Calculated results with some random noise added

Within approximate r²SCAN, Ga$_{\mathrm{i}}$ migration in rock-salt MgO (charge state +1) is found to have a migration barrier (in all three dimensions) of 0.96 eV.
In$_{\mathrm{i}}$ migration in bixbyite Sc$_{2}$O$_{3}$ (charge state +1) was studied in approximate r²SCAN, where its migration barrier (in all three dimensions) equals 1.53 eV.
A vacancy of W next to interstitial H in 2H-WS2 (P63/mmc) was studied in approximate HSE06, where its binding energy (positive if they attract) (v_W(-1) + H_i(+1) → v_W–H_i(0)) equals 2 eV.
Within approximate HSE06, the Ag$_{\mathrm{Zn}}$-V$_{\mathrm{S}}$ complex in sphalerite (ZnS) is found to have a binding energy (positive if they attract) (Ag_Zn(-1) + v_S(0) → Ag_Zn–v_S(-1)) of 1.12 eV.
Within approximate HSE06, the Mg$_{\mathrm{Hf}}$-H$_{\mathrm{i}}$ complex in ordered Hf$_{0.5}$Zr$_{0.5}$O$_{2}$ (Pc) (ordered arrangement of the alloy atoms) is found to have a binding energy (positive if they attract) (Fermi level at mid-gap) of 0.97 eV.
F on O's site next to a vacancy of O in Si2N2O (Cmc21) was studied in approximate HSE06, where its binding energy (positive if they attract) (F_O(-1) + v_O(0) → F_O–v_O(-1)) equals 0.11 eV.
Within approximate HSE06, the N$_{\mathrm{O}}$-H$_{\mathrm{i}}$ complex in HfSiO$_{4}$ (I4$_{1}$/amd) (remark: N_O–H_i(+6) may not be converged; the host may rearrange around N_O–H_i(+6); N_O(+5) may not be converged; the host may rearrange around N_O(+5)) is found to have a binding energy (positive if they attract) (N_O(+5) + H_i(+1) → N_O–H_i(+6)) of -1.07 eV.
Within approximate HSE06, the Mg$_{\mathrm{Zn}}$-V$_{\mathrm{O}}$ complex in B4 ZnO is found to have a binding energy (positive if they attract) (between neutral defects) of -0.47 eV.
The Ge$_{\mathrm{Al}}$-N$_{\mathrm{i}}$ complex in wurtzite AlN was studied in approximate HSE06 (remark: the host may rearrange around Ge_Al–N_i(-4); Ge_Al–N_i(-4) may not be converged), where its transition level above valence band (-2/-4) equals 5.93 eV.
Within approximate HSE06, the N$_{\mathrm{O}}$-Y$_{\mathrm{Ge}}$ complex in hexagonal GeO$_{2}$ (remark: N_O–Y_Ge can rearrange into a lower defect; Y_Ge can rearrange into a lower defect) is found to have a binding energy (positive if they attract) (N_O(-1) + Y_Ge(-1) → N_O–Y_Ge(-2)) of -0.74 eV.
The Mg$_{\mathrm{Hf}}$-W$_{\mathrm{Hf}}$ complex in monoclinic HfO$_{2}$ (P2$_{1}$/c) was studied in approximate HSE06 (remark: the host may rearrange around Mg_Hf–W_Hf(+2); the host may rearrange around Mg_Hf(+2)), where its binding energy (positive if they attract) (Fermi level at the host's own trapped hole's level) equals -0.14 eV.
Ge$_{\mathrm{i}}$ migration in zinc-blende BAs (charge state 0) was studied in approximate r²SCAN, where its migration barrier (in all three dimensions) equals 2.08 eV.
Ru$_{\mathrm{i}}$ migration in diamond-cubic Si (charge state 0, unpaired electrons: 2) was studied in approximate r²SCAN (remark: By the program's test, r2SCAN's top is a crossing of two electronic states, and not a smooth saddle), where its migration barrier (in all three dimensions) equals 0.97 eV.
Within approximate HSE06, Nb on Zr's site next to interstitial H in monoclinic ZrO2 (P21/c) is found to have a binding energy (positive if they attract) (Nb_Zr(-1) + H_i(-1) → Nb_Zr–H_i(-2)) of 0.47 eV.
Within approximate HSE06, the F$_{\mathrm{O}}$-Zn$_{\mathrm{Al}}$ complex in sapphire (Al$_{2}$O$_{3}$) is found to have a binding energy (positive if they attract) (Fermi level at the valence band's top) of -0.45 eV.
The F$_{\mathrm{C}}$-Si$_{\mathrm{C}}$ complex in 4H-SiC (P6$_{3}$mc) was studied in approximate HSE06, where its transition level above valence band (+1/0) equals 2.68 eV.
The Hf$_{\mathrm{La}}$-V$_{\mathrm{O}}$ complex in A-La$_{2}$O$_{3}$ was studied in approximate HSE06, where its binding energy (positive if they attract) (Hf_La(+1) + v_O(+1) → Hf_La–v_O(+2)) equals 0.22 eV.
Within approximate HSE06, the Al$_{\mathrm{Ti}}$-H$_{\mathrm{i}}$ complex in tetragonal SrTiO$_{3}$ (I4/mcm) (remark: sensitive to the host's soft mode; the perfect host can distort, which the reference lacks) is found to have a binding energy (positive if they attract) (between neutral defects) of 3.47 eV.
The In$_{\mathrm{Ga}}$-Mg$_{\mathrm{Ga}}$ complex in wurtzite GaN (P6$_{3}$mc) was studied in approximate HSE06, where its binding energy (positive if they attract) (In_Ga(0) + Mg_Ga(-1) → In_Ga–Mg_Ga(-1)) equals 0.12 eV.
Within approximate r²SCAN, C$_{\mathrm{i}}$ migration in fcc Rh is found to have a migration barrier (in all three dimensions) of 1.81 eV.
Within approximate r²SCAN, vacancy-assisted diffusion of substitutional gallium on indium sites in zinc-blende InP (charge state -3) is found to have a migration barrier (in all three dimensions) of 2.22 eV.
Al on Sn's site next to Ga on Sn's site in rutile SnO2 (P42/mnm) was studied in approximate HSE06, where its binding energy (positive if they attract) (Al_Sn(-1) + Ga_Sn(-1) → Al_Sn–Ga_Sn(-2)) equals -0.56 eV.
Within approximate HSE06, the Si$_{\mathrm{B}}$-Si$_{\mathrm{B}}$ complex in c-BN is found to have a binding energy (positive if they attract) (Si_B(0) + Si_B(+1) → Si_B–Si_B(+1)) of 0.67 eV.
Within approximate HSE06, Mg on Ga's site next to a vacancy of Ga in beta-Ga2O3 (C2/m) (remark: Mg_Ga–v_Ga(+2) can rearrange into a lower defect; the host may rearrange around Mg_Ga–v_Ga(+2); Mg_Ga–v_Ga(+1) can rearrange into a lower defect; the host may rearrange around Mg_Ga–v_Ga(+1); Mg_Ga–v_Ga can rearrange into a lower defect) is found to have a transition level above valence band (+2/+1) of 0.55 eV.